Estimates for ideal, clean interfaces

Formula & Functional & Remark & Interfacial work of separation [J m-2] \\
\hline
monoclinic TiO(20$\bar{1}$) on a monoclinic BiSe$_2$(100) substrate & surrogate r2SCAN+rVV10 & this method failed a lab check: work of separation & 2.6 \\
Ibam Na3AgO2(110) on I-42d AgAlSe2(101) & surrogate r2SCAN+rVV10 & - & 2 \\
cubic ThTe(100) on a tetragonal Bi$_2$O$_2$Te(101) substrate & surrogate r2SCAN+rVV10 & this method failed a lab check: work of separation & 3.6 \\
cubic BaSnO$_3$(100) on an orthorhombic BaZnF$_4$(010) substrate & surrogate r2SCAN+rVV10 & - & 1 \\